Crystal, Symmetry, Case, Method, E_vac − E_VBM [eV]
La3AlS6(001) surface, "I4_1/amd, tetragonal", -, ML-r2SCAN, 5.85
GaCu2SiTe3Se(010) surface, "Pc, monoclinic", -, ML-r2SCAN, 4.96
CdPtBr6(100) surface, "Ibam, orthorhombic", -, ML-r2SCAN, 6.89
CsBiO2(100) surface, "Pbcm, orthorhombic", -, ML-r2SCAN+rVV10, 4.54
HfZrSn2O6(10-2) surface, "Pc, monoclinic", -, ML-r2SCAN+rVV10, 5.32
BaCa3Re4W2O24(100) surface, "C2/c, monoclinic", -, ML-r2SCAN, 7.86
CaMnSiS4(101) surface, "I-4, tetragonal", -, ML-r2SCAN, 5.60
ZnGaF5, C2221, (130) surface, ML-r2SCAN, 9.39
SnZrO3(001) surface, "P4/nmm, tetragonal", -, ML-r2SCAN, 5.11
Y8CoSc7O24(02-3) surface, "P-1, triclinic", -, ML-r2SCAN, 5.66
K2Nb4W2O17(0001) surface, "P-3m1, trigonal", -, ML-r2SCAN, 7.02
CsAgHfS3(010) surface, "Cmcm, orthorhombic", -, ML-r2SCAN+rVV10, 2.08